crystal, space group, functional, incompressibility [GPa]
tetragonal LaRuOsSi2, #119, ML-DFT (PBEsol), 139
cubic CrCo3CH3, #221, ML-r2SCAN meta-GGA, 202
tetragonal SrCa4Au5, #123, ML-r2SCAN meta-GGA, 53
monoclinic Sn2Sb3Mo15Pd10N5, #3, ML-r2SCAN meta-GGA, 206
tetragonal Cu5SnSi, #123, ML-DFT (PBEsol), 134
orthorhombic Hf2MoTl, #26, ML-r2SCAN meta-GGA, 132
ZrNiB4, Pnma, ML-r2SCAN meta-GGA, 245
tetragonal Ba2Au4Sn3Ga, #139, ML-r2SCAN meta-GGA, 65